These calculated values have been blurred a little, so none is exact.

Turning to Ga on Al's site next to Hf on Al's site in wurtzite AlN (P63mc), the approximate HSE06 (0/−1) level relative to the valence band maximum amounts to 5.03 eV.
When an interfacial Be_Ge or Be_Si defect in the Si0.5Ge0.5/Si(110) heterostructure (1.19 × 10¹⁴ atoms per square centimeter) (remark: the alloy is an ordered stand-in) is treated with approximate HSE06, the energy difference ΔE (Ge site in the 2nd Si0.5Ge0.5 atomic plane minus main interfacial site) is about 0.1 eV.
Question: For V_O-S_O in beta-gallium oxide, what is the metastable (+4/+3) level's depth below the conduction band minimum in approximate HSE06? Answer: about 2.04 eV.
The entry for F_i-Cd_Ga in hexagonal gallium nitride (remark: Cd_Ga–F_i can rearrange into a lower defect; F_i can rearrange into a lower defect) records the approximate HSE06 association energy (energy cost of separating the pair) for neutral defects as 0.90 eV.
Approximate r²SCAN with hybrid band edges puts the VBO (barrier for holes) for a gallium nitride channel with an a-Ti0.8Be0.2O1.1N0.47 dielectric (remark: a learned potential made the glass) at -0.08 eV.
The predicted n-type Schottky barrier for Pt2Sn3 on Ge(111) (remark: this method failed its lab check), using approximate r²SCAN with HSE06 band edges, is about 0.60 eV.
